As$_{42}$Sb$_{27}$Se$_{31}$ glass by ML-r2SCAN (remark: a learned potential made the glass) -> static dielectric constant 22.6
Tl$_4$SnTe$_2$Se (space group I4/mcm) by ML-r2SCAN+rVV10 -> estimated band gap 0.03 eV
Al$_{13}$Fe$_{19}$Co$_{35}$Au (space group Fmm2) by ML-r2SCAN -> estimated band gap 0.00 eV
P4/nmm BaHI(001) on F-43m ScNiBi(110) by ML-r2SCAN+rVV10 (remark: this method failed a lab check) -> work of separation 0.46 J/m²